Estimates from a network trained on simulations for real and hypothetical materials (not first-principles results).

- interface of Ge with In0.5625Al0.4375As0.375P0.625, pseudomorphic on Si(001): ML-HSE06 + spin-orbit coupling (remark: this method failed a lab check) band offset VBM(first layer) − VBM(second layer) 0.97 eV
- interface of InGaAs (In content 37.5%) with Al0.75Ga0.25As0.25Sb0.75, pseudomorphic on InP(001): ML-HSE06 + spin-orbit coupling (remark: this method failed a lab check) band offset VBM(first layer) − VBM(second layer) -0.29 eV
- interface of InGaSb (In content 43.75%) with CdSe, pseudomorphic on GaSb(001): ML-HSE06 + spin-orbit coupling (remark: this method failed a lab check) band offset VBM(first layer) − VBM(second layer) 1.55 eV
- interface of SiGe (Ge content 3.125%) with SiGe (Ge content 46.875%), pseudomorphic on Si(001): ML-HSE06 + spin-orbit coupling (remark: this method failed a lab check) band offset VBM(first layer) − VBM(second layer) -0.46 eV
- interface of InAsSb (Sb content 18.75%) with InGaAs (In content 50%), pseudomorphic on In0.625Al0.375As(001): ML-HSE06 + spin-orbit coupling (remark: this method failed a lab check) band offset VBM(first layer) − VBM(second layer) 0.34 eV
- interface of InAlAs (In content 56.25%) with ZnSe, pseudomorphic on AlAs0.5625P0.4375(110): ML-HSE06 + spin-orbit coupling (remark: this method failed a lab check) band offset VBM(first layer) − VBM(second layer) 1.02 eV
- interface of AlGaAs (Al content 31.25%) with In0.5Al0.5As0.6875Sb0.3125, pseudomorphic on GaAs(001): ML-HSE06 + spin-orbit coupling (remark: this method failed a lab check) band offset VBM(first layer) − VBM(second layer) -0.60 eV
- interface of CdMgTe (Cd content 62.5%) with Hg0.375Cd0.3125Mg0.3125Te, pseudomorphic on CdTe(001): ML-HSE06 + spin-orbit coupling (remark: this method failed a lab check) band offset VBM(first layer) − VBM(second layer) -0.25 eV